Estimated by a model fitted to DFT

{"formula": "AuCu3-type TmIn3(110)/tetragonal NbAs(001) interface", "xc": "estimated r2SCAN+rVV10", "work of separation per unit area [J/m2]": 2.92}
{"formula": "rhombohedral RbHoO2(0001)/rhombohedral MgAl2Se4(0001) interface", "xc": "estimated r2SCAN+rVV10", "work of separation per unit area [J/m2]": 0.2}
{"formula": "tetragonal CdSiAs2(101)/orthorhombic PdSe2(001) interface", "xc": "estimated r2SCAN+rVV10", "work of separation per unit area [J/m2]": 0.39}
{"formula": "fcc Co(111)/tetragonal TaO2(101) interface", "xc": "estimated r2SCAN+rVV10", "work of separation per unit area [J/m2]": 2.78}
{"formula": "rutile RuO2(100)/zinc-blende BeTe(110) interface", "xc": "estimated r2SCAN+rVV10", "remark": "this method failed a lab check: work of separation", "work of separation per unit area [J/m2]": 1.63}
{"formula": "Pm-3m YZn(110) on I4/mcm W2B(101)", "xc": "estimated r2SCAN+rVV10", "work of separation per unit area [J/m2]": 3.56}
{"formula": "cubic TiC(100)/hexagonal NdGa2(0001) interface", "xc": "estimated r2SCAN+rVV10", "work of separation per unit area [J/m2]": 2.31}
{"formula": "cubic LiZn(100)/cubic TiRu(100) interface", "xc": "estimated r2SCAN+rVV10", "work of separation per unit area [J/m2]": 3.82}
{"formula": "CsCl-type PrHg(111)/α-Pa(101) interface", "xc": "estimated r2SCAN+rVV10", "work of separation per unit area [J/m2]": 2.43}
{"formula": "tetragonal CaO2(001)/trigonal MgO2H2(0001) interface", "xc": "estimated r2SCAN+rVV10", "work of separation per unit area [J/m2]": 0.41}
{"formula": "Fm-3m Au(110) on Fm-3m Al(110)", "xc": "estimated r2SCAN+rVV10", "work of separation per unit area [J/m2]": 3.25}
{"formula": "tetragonal Zr3Te(110)/cubic TiNiSn(110) interface", "xc": "estimated r2SCAN+rVV10", "remark": "this method failed a lab check: work of separation", "work of separation per unit area [J/m2]": 3.8}
{"formula": "delafossite PtCoO2(0001)/rhombohedral CaGa2As2(10-14) interface", "xc": "estimated r2SCAN+rVV10", "remark": "this method failed a lab check: work of separation", "work of separation per unit area [J/m2]": 3.18}
{"formula": "monoclinic LuNbO4(010)/cubic Si(111) interface", "xc": "estimated r2SCAN+rVV10", "work of separation per unit area [J/m2]": 1.17}
{"formula": "hexagonal TaSi2(10-11)/cubic HfRu(110) interface", "xc": "estimated r2SCAN+rVV10", "work of separation per unit area [J/m2]": 4.21}
{"formula": "Pm-3m ThTe(111) on Fm-3m K2SiF6(111)", "xc": "estimated r2SCAN+rVV10", "remark": "this method failed a lab check: work of separation", "work of separation per unit area [J/m2]": 0.71}
{"formula": "cubic ScB12(111)/cubic C(111) interface", "xc": "estimated r2SCAN+rVV10", "remark": "this method failed a lab check: work of separation", "work of separation per unit area [J/m2]": 7.05}
{"formula": "fcc Cu(110)/rhombohedral SrSn2As2(0001) interface", "xc": "estimated r2SCAN+rVV10", "work of separation per unit area [J/m2]": 1.36}
{"formula": "Cmcm Pd3Te2(010) on P4/mbm Hf3Ge2(111)", "xc": "estimated r2SCAN+rVV10", "work of separation per unit area [J/m2]": 2.97}
{"formula": "P-3m1 Sb2Te(0001) on P6/mmm YB2(11-20)", "xc": "estimated r2SCAN+rVV10", "work of separation per unit area [J/m2]": 1.39}
{"formula": "Pa-3 PdSb2(110) on Fd-3m LaRu2(110)", "xc": "estimated r2SCAN+rVV10", "work of separation per unit area [J/m2]": 2.77}
{"formula": "Fm-3m Cs2PtCl6(110) on Pm-3m BaSnO3(110)", "xc": "estimated r2SCAN+rVV10", "work of separation per unit area [J/m2]": 0.32}
{"formula": "TiN(001)–Ti5Si3(10−10) (Mn5Si3 structure) interface", "xc": "estimated r2SCAN+rVV10", "remark": "this method has passed no lab check, and failed one on pairs that react", "interface separation energy [J/m2]": 1.9}
{"formula": "hexagonal Ti5Si3(10-10)/orthorhombic K2S3(010) interface", "xc": "estimated r2SCAN+rVV10", "remark": "this method failed a lab check: work of separation", "work of separation per unit area [J/m2]": 3.54}
{"formula": "tetragonal NbP(001)/rhombohedral NaHF2(11-20) interface", "xc": "estimated r2SCAN+rVV10", "remark": "this method failed a lab check: work of separation", "work of separation per unit area [J/m2]": 0.87}
{"formula": "hexagonal Tc(10-11)/tetragonal Bi2O2Te(103) interface", "xc": "estimated r2SCAN+rVV10", "remark": "this method failed a lab check: work of separation", "work of separation per unit area [J/m2]": 2.38}
{"formula": "cubic CoAl(110)/B27-TiB(001) interface", "xc": "estimated r2SCAN+rVV10", "work of separation per unit area [J/m2]": 3.8}
{"formula": "La(111)–La-terminated La2SiO5(010) (X1 oxyorthosilicate structure) interface", "xc": "estimated r2SCAN+rVV10", "remark": "this method failed a lab check: a work of adhesion's change between two substrates", "interface separation energy [J/m2]": 1.27}
{"formula": "P-3m1 TiTe2(0001) on Pm-3n Nb3Pt(111)", "xc": "estimated r2SCAN+rVV10", "work of separation per unit area [J/m2]": 2.18}
{"formula": "cubic Ir3Ge7(100)/C15 ZrW2(100) interface", "xc": "estimated r2SCAN+rVV10", "work of separation per unit area [J/m2]": 4.14}
{"formula": "trigonal NiTe2(0001)/orthorhombic MgGeN2(100) interface", "xc": "estimated r2SCAN+rVV10", "remark": "this method failed a lab check: work of separation", "work of separation per unit area [J/m2]": 0.89}
{"formula": "CuZn(110)–W-terminated WC(0001) (tungsten carbide structure) interface", "xc": "estimated r2SCAN+rVV10", "remark": "this method has passed no lab check, and failed one on pairs that react", "interface separation energy [J/m2]": 3.91}